## orthorhombic Sn6Nb6Y (No. 71)
ML-DFT (r2SCAN) results
reflectance at a wavelength of 633 nm: 50.7 %

## hexagonal PbTaTiB (No. 187)
ML-DFT (r2SCAN) results
reflectance at a wavelength of 633 nm: 50.8 %

## tetragonal PtPd3Ca2Sb4 (No. 115)
ML-DFT (r2SCAN) results
reflectance at a wavelength of 633 nm: 57.6 %

## cubic Ni3Zn12As2P (No. 225)
ML-DFT (r2SCAN) results
reflectance at a wavelength of 633 nm: 58.6 %

## AlZr3Si2Se3 (P-3m1)
ML-DFT (r2SCAN) results
reflectance at a wavelength of 633 nm: 41.0 %

## tetragonal MgYLa2N (No. 123)
ML-DFT (r2SCAN) results
reflectance at a wavelength of 633 nm: 52.7 %

## cubic AlCaRh2 (No. 225)
ML-DFT (r2SCAN) results
reflectance at a wavelength of 633 nm: 57.3 %

## orthorhombic Pd3In3Al3Hf2 (No. 47)
ML-DFT (r2SCAN) results
reflectance at a wavelength of 633 nm: 55.8 %

## hexagonal Ir3RhLa2 (No. 194)
ML-DFT (r2SCAN) results
reflectance at a wavelength of 633 nm: 62.9 %

## trigonal Bi9Li8Te3O33 (No. 156)
ML-DFT (r2SCAN) results
reflectance at a wavelength of 633 nm: 15.0 %

## Sr2Pt6CoB (R3m)
ML-DFT (r2SCAN) results
reflectance at a wavelength of 633 nm: 59.0 %

## tetragonal Ga3Mg5Na2 (No. 139)
ML-DFT (r2SCAN) results
reflectance at a wavelength of 633 nm: 66.7 %

## tetragonal ZnCo3Nb2 (No. 123)
ML-DFT (r2SCAN) results
reflectance at a wavelength of 633 nm: 54.7 %

## orthorhombic SnAuScMg (No. 47)
ML-DFT (r2SCAN) results
reflectance at a wavelength of 633 nm: 53.8 %

## Au4CoGa12 (Im-3m)
ML-DFT (r2SCAN) results
reflectance at a wavelength of 633 nm: 68.2 %

## hexagonal Sn3Al2Lu3 (No. 189)
ML-DFT (r2SCAN) results
reflectance at a wavelength of 633 nm: 56.6 %

## triclinic Ni2Co6Fe3Pu (No. 1)
ML-DFT (r2SCAN) results
reflectance at a wavelength of 633 nm: 62.0 %

## trigonal Ag3VTa2 (No. 151)
ML-DFT (r2SCAN) results
reflectance at a wavelength of 633 nm: 61.1 %

## La2Cu3Zn4Ge (P-4m2)
ML-DFT (r2SCAN) results
reflectance at a wavelength of 633 nm: 62.4 %

## tetragonal BiGaCa2N (No. 123)
ML-DFT (r2SCAN) results
reflectance at a wavelength of 633 nm: 45.9 %

## orthorhombic PtPd2RhY8 (No. 65)
ML-DFT (r2SCAN) results
reflectance at a wavelength of 633 nm: 54.4 %

## orthorhombic RhHfSi (No. 62)
ML-DFT (r2SCAN) results
reflectance at a wavelength of 633 nm: 52.7 %

## trigonal ordered Au2Ge0.5Sn1.5In (No. 156)
ML-DFT (r2SCAN) results
reflectance at a wavelength of 633 nm: 75.9 %

## orthorhombic Mg3Pt2La3 (No. 63)
ML-DFT (r2SCAN) results
reflectance at a wavelength of 633 nm: 61.8 %